{"compound": "Au3Cu on Ge(111)", "method": "ML-r²SCAN with HSE06 band edges", "remark": "this method failed a lab check", "n-type Schottky barrier height [eV]": 0.69}
{"compound": "NiGe/ZnO (0001) contact", "method": "ML-r²SCAN with HSE06 band edges", "remark": "this method failed a lab check", "n-type Schottky barrier height [eV]": 0.17}
{"compound": "HfZn2/O-terminated diamond (111) contact", "method": "ML-r²SCAN with HSE06 band edges", "remark": "this method failed a lab check", "n-type Schottky barrier height [eV]": 3.53}
{"compound": "ScAg4/AlGaAs2 (001) contact", "method": "ML-r²SCAN with HSE06 band edges", "remark": "this method failed a lab check", "n-type Schottky barrier height [eV]": 0.66}
{"compound": "La3In/AlGaAs2 (001) contact", "method": "ML-r²SCAN with HSE06 band edges", "remark": "this method failed a lab check", "n-type Schottky barrier height [eV]": 0.43}
{"compound": "NiGa/SiGe (110) contact", "method": "ML-r²SCAN with HSE06 band edges", "remark": "this method failed a lab check", "n-type Schottky barrier height [eV]": 0.68}
{"compound": "Ru2B3/In2AsP (001) contact", "method": "ML-r²SCAN with HSE06 band edges", "remark": "this method failed a lab check", "n-type Schottky barrier height [eV]": -0.06}
{"compound": "TiIr on 4H-SiC(0001)", "method": "ML-r²SCAN with HSE06 band edges", "remark": "this method failed a lab check", "n-type Schottky barrier height [eV]": 1.22}
{"compound": "CuSe2/ZnSe (001) contact", "method": "ML-r²SCAN with HSE06 band edges", "remark": "this method failed a lab check", "n-type Schottky barrier height [eV]": 1.76}
{"compound": "YPt3/SiGe (001) contact", "method": "ML-r²SCAN with HSE06 band edges", "remark": "this method failed a lab check", "n-type Schottky barrier height [eV]": 0.71}
{"compound": "Ni3B/GaN (0001) contact", "method": "ML-r²SCAN with HSE06 band edges", "remark": "this method failed a lab check", "n-type Schottky barrier height [eV]": 1.27}
{"compound": "Zr5Te4/6H-SiC (0001) contact", "method": "ML-r²SCAN with HSE06 band edges", "remark": "this method failed a lab check", "n-type Schottky barrier height [eV]": 0.78}